1. monolayer phosphorene on NbC(100): ML-r²SCAN+rVV10 W<sub>ad</sub> (unrelaxed) 0.9 J m⁻²
2. monolayer PdSe<sub>2</sub> on a Mg (0001) electrode: ML-r²SCAN+rVV10 W<sub>ad</sub> (unrelaxed) 3.4 J m⁻²